a-Si29.5Ba8.3O52.3N10; ML-r²SCAN+rVV10 (remark: a learned potential made the glass); Young's modulus (Y) 70 GPa
amorphous nickel-tantalum-phosphorus alloy (65 at.% Ni, 20 at.% Ta and 15 at.% P); ML-r2SCAN (remark: a learned potential made the glass; the modulus is about 15% above a fully relaxed glass's); Young's modulus (Y) 147 GPa
amorphous Al55Au45 oxynitride with 85% N; ML-r²SCAN+rVV10 (remark: a learned potential made the glass); Young's modulus (Y) 127 GPa
a-Zr-Ti-W-O (cation ratio Zr:Ti:W = 58:24:18); ML-r²SCAN+rVV10 (remark: a learned potential made the glass); Young's modulus (Y) 108 GPa
amorphous gallium-selenium-oxygen (34 at.% Ga, 55 at.% Se and 11 at.% O, ρ = 2.133 g/cm³); ML-r²SCAN+rVV10 (remark: a learned potential made the glass); Young's modulus (Y) 40.7 GPa
amorphous cobalt-nickel-boron alloy (54 at.% Co, 17 at.% Ni and 29 at.% B); ML-r2SCAN (remark: a learned potential made the glass; the modulus is about 15% above a fully relaxed glass's); Young's modulus (Y) 184 GPa
amorphous Sr83Zn17 oxynitride with 40% N; ML-r²SCAN+rVV10 (remark: a learned potential made the glass); Young's modulus (Y) 47.3 GPa
a-Ti-Bi-Ga-Ta-O (cation ratio Ti:Bi:Ga:Ta = 62:22:9:7); ML-r²SCAN+rVV10 (remark: a learned potential made the glass); Young's modulus (Y) 97 GPa
amorphous Si99Al1 oxynitride with 65% N; ML-r²SCAN+rVV10 (remark: a learned potential made the glass); Young's modulus (Y) 198 GPa
amorphous zirconium-molybdenum-nickel alloy (55 at.% Zr, 36 at.% Mo and 9 at.% Ni); ML-r2SCAN (remark: a learned potential made the glass; the modulus is about 15% above a fully relaxed glass's); Young's modulus (Y) 84 GPa
amorphous iron-cobalt-aluminum alloy (79 at.% Fe, 16 at.% Co and 5 at.% Al); ML-r2SCAN (remark: a learned potential made the glass; the modulus is about 15% above a fully relaxed glass's); Young's modulus (Y) 152 GPa
amorphous zirconium-nickel-titanium alloy (50 at.% Zr, 39 at.% Ni and 11 at.% Ti); ML-r2SCAN (remark: a learned potential made the glass; the modulus is about 15% above a fully relaxed glass's); Young's modulus (Y) 80 GPa
amorphous germanium-tellurium-selenium (55 at.% Ge, 23 at.% Te and 22 at.% Se); ML-r²SCAN+rVV10 (remark: a learned potential made the glass); Young's modulus (Y) 34.4 GPa
amorphous Al54Si24La11Ti11 oxide; ML-r²SCAN+rVV10 (remark: a learned potential made the glass); Young's modulus (Y) 107 GPa
amorphous Ta65Ge35 oxide; ML-r²SCAN+rVV10 (remark: a learned potential made the glass); Young's modulus (Y) 80 GPa
a-Te-Al-Zn-O (cation ratio Te:Al:Zn = 61:35:4); ML-r²SCAN+rVV10 (remark: a learned potential made the glass); Young's modulus (Y) 57 GPa
a-Al-Hf-Ti-O (cation ratio Al:Hf:Ti = 48:29:23); ML-r²SCAN+rVV10 (remark: a learned potential made the glass); Young's modulus (Y) 148 GPa
amorphous gallium-tellurium-selenium (29 at.% Ga, 6 at.% Te and 65 at.% Se); ML-r²SCAN+rVV10 (remark: a learned potential made the glass); Young's modulus (Y) 25.2 GPa
amorphous Sn59In31Si5Co5 oxide; ML-r²SCAN+rVV10 (remark: a learned potential made the glass); Young's modulus (Y) 118 GPa
amorphous Ti/La-doped TeO2 (14 cation % Ti and 4 cation % La); ML-r²SCAN+rVV10 (remark: a learned potential made the glass); Young's modulus (Y) 49.3 GPa
a-In-Sn-Ga-Al-O (cation ratio In:Sn:Ga:Al = 37:31:24:8); ML-r²SCAN+rVV10 (remark: a learned potential made the glass); Young's modulus (Y) 119 GPa
amorphous arsenic-phosphorus-tellurium (10 at.% As, 48 at.% P and 42 at.% Te); ML-r²SCAN+rVV10 (remark: a learned potential made the glass); Young's modulus (Y) 22.9 GPa
amorphous zirconium-tantalum-phosphorus alloy (55 at.% Zr, 29 at.% Ta and 16 at.% P); ML-r2SCAN (remark: a learned potential made the glass; the modulus is about 15% above a fully relaxed glass's); Young's modulus (Y) 112 GPa
a-Hf22.2Al18.9O31.2N27.7; ML-r²SCAN+rVV10 (remark: a learned potential made the glass); Young's modulus (Y) 170 GPa